{"formula": "a-N33Si28H26Zr13 (ρ = 2.658 g/cm³)", "xc": "ML-DFT-r2SCAN", "remark": "a learned potential made the glass", "static dielectric constant": 12.0}
{"formula": "a-BaO-ZrO2 (molar ratio 70:30)", "xc": "ML-DFT-r2SCAN", "remark": "a learned potential made the glass", "static dielectric constant": 17.4}
{"formula": "a-La2O3-ZrO2-SiO2 (molar ratio 47.1:38.2:14.7)", "xc": "ML-DFT-r2SCAN", "remark": "a learned potential made the glass", "static dielectric constant": 23.4}
{"formula": "a-W0.95La0.05O1.17N1.17", "xc": "ML-DFT-r2SCAN", "remark": "a learned potential made the glass", "static dielectric constant": 18.7}
{"formula": "a-HfO2-SiO2-ZrO2 (19 mol% SiO2 and 6 mol% ZrO2, balance HfO2)", "xc": "ML-DFT-r2SCAN", "remark": "a learned potential made the glass", "static dielectric constant": 15.6}
{"formula": "a-Ta2O5-SiO2-TiO2-Al2O3 (molar ratio 28.9:31:28.2:12)", "xc": "ML-DFT-r2SCAN", "remark": "a learned potential made the glass", "static dielectric constant": 12.5}
{"formula": "amorphous Sb57Se23S20", "xc": "ML-DFT-r2SCAN", "remark": "a learned potential made the glass", "static dielectric constant": 32.7}
{"formula": "a-Si0.69N0.13H0.18 (ρ = 2.251 g/cm³)", "xc": "ML-DFT-r2SCAN", "remark": "a learned potential made the glass", "static dielectric constant": 13.6}
{"formula": "amorphous Ta68Sr13Si10La9 oxide", "xc": "ML-DFT-r2SCAN", "remark": "a learned potential made the glass", "static dielectric constant": 16.3}
{"formula": "amorphous Al72As28 oxynitride with 35% N", "xc": "ML-DFT-r2SCAN", "remark": "a learned potential made the glass", "static dielectric constant": 10.2}
{"formula": "amorphous Se65Ge35 oxide", "xc": "ML-DFT-r2SCAN", "remark": "a learned potential made the glass", "static dielectric constant": 8.1}
{"formula": "a-MgO-TiO2 (molar ratio 66:34)", "xc": "ML-DFT-r2SCAN", "remark": "a learned potential made the glass", "static dielectric constant": 15.9}